amorphous As33Se60S7 was studied in ML-r2SCAN+rVV10 (remark: a learned potential made the glass), where its density equals 4.25 g/cm³.
Within ML-r2SCAN+rVV10, amorphous Ta51Bi18Pb16Hf15 oxide (remark: a learned potential made the glass) is found to have a density of 8.27 g/cm³.
Within ML-r2SCAN+rVV10, Ge14H10S4 (P2/c) is found to have a mean electron mass of 0.41 m_e.
Within ML-DFT (r2SCAN), NbY6SbO14 (Cmcm) is found to have a mean electron mass of 2.13 m_e.
C19H14IN (P-1) was studied in ML-r2SCAN+rVV10, where its estimated band gap equals 2.61 eV.
Within ML-DFT (r2SCAN), OsPr6O12 (R-3) (300 K) is found to have an isotopically pure lattice thermal conductivity of 3.5 W/(m K).
Al3ZnY2 (P63/mmc) was studied in ML-DFT (r2SCAN), where its energy of formation equals -0.53 eV/atom.
Within ML-DFT (r2SCAN), the (10-12) facet of SnKS2 (P63/mmc) is found to have an adsorption energy of H by r2SCAN of -0.28 eV.